Formula, Space group, Case, Theory, Remark, Result
Ge55As22S23 glass, -, -, ML-r²SCAN+rVV10, a learned potential made the glass, formation energy 0.01 eV per atom
triclinic La4BeSn, "P-1, #2", -, ML-DFT (r2SCAN), -, estimated VBM–CBM gap 0.00 eV
cubic Fe, "I-43m, #217", dilute Mo impurity, ML-DFT (r2SCAN), -, enthalpy of dissolution of the solute from its elemental form 0.36 eV
CoSi/AlGaN2(0001) contact, -, -, ML-DFT (r2SCAN), -, interface energy 2.00 J m-2
tetragonal KAgHgGeS4, "I-4, #82", -, ML-DD-RSH-CAM with spin-orbit coupling, -, estimated VBM–CBM gap 2.23 eV
orthorhombic Ce2NHI2, "Ibam, #72", -, ML-DFT (r2SCAN), -, effective mass of electrons 2.72 m₀
orthorhombic ScZrBi, "Fmmm, #69", (111) slab, ML-DFT (r2SCAN), -, work function φ 3.48 eV
Fm-3m Co2FeAl(111) contact to F-43m CuI(100), -, -, ML-r²SCAN+rVV10 with HSE06 band edges, this method failed a lab check, Ec − EF at the interface 1.81 eV
amorphous Ge15Sb5Se64Te16, -, -, an ML model of a learned potential, -, volumetric mass density 4.48 g/cc
YInO3/BaTiO3 on BaSnO3(001), -, -, an ML model of a dielectric-dependent hybrid + SOC, this method failed a lab check, ΔEc (BaTiO3 relative to YInO3) -1.29 eV
TlPa3O8, R-3m, -, ML-DFT (r2SCAN), -, E_f -3.46 eV per atom
triclinic Bi4Nb2O11, "P-1, #2", -, ML-DFT (r2SCAN), -, K0 76 GPa